Estimates, from a fitted model

# ML-estimated bulk modulus [GPa]; ML-estimated total thermal conductivity [W/mK]; ML-estimated atomic volume [Å³]
CrCsS7V2: 20 1.25 24.2
intermetallic PdIr: 270 104 14.26
Mg3Ga2Si3O12: 160 3.99 9.68
Zn2FeCuSe2S2: 63 4.04 20.5
Na10CoW3O15: 65 1.83 12.95
C7Sn5Zr12: 160 27.9 16.91
P-62m S1.94Se0.06IrO4: 39 4.47 14.78
intermetallic Mn0.48Ir0.52: 220 60 13.55